These notes report only estimates from a machine-learned model of what the named methods would give, not calculations or measurements. Some random noise has been added.

The predicted association energy (energy released on pairing, with all species neutral) for the Ca_Ge substitutional defect and Re at a site normally held by Ge on neighbouring sites in germanium, using ML-predicted HSE06, is about 1.5 eV.
System: a single C interstitial at an interface site in the Y3Si5 (AlB2 type with ordered vacancies)/Ge(110) stack (remark: an idealized interface); functional: ML-predicted r2SCAN; bulk-to-interface segregation energy: -3.9 eV.
The entry for Ge (Fd-3m) containing a single Nb interstitial attached to the Te3V complex records the ML-predicted HSE06 capture energy (drop in energy on adding one neutral interstitial to the neutral cluster) as 1.66 eV.
With ML-predicted HSE06, the defect binding energy (pair and separate parts all uncharged, positive means bound) for substitutional Li on the Ge site immediately neighbouring an interstitial S atom in SiGe, ordered as zinc blende (the real alloy is random) is 3.1 eV.
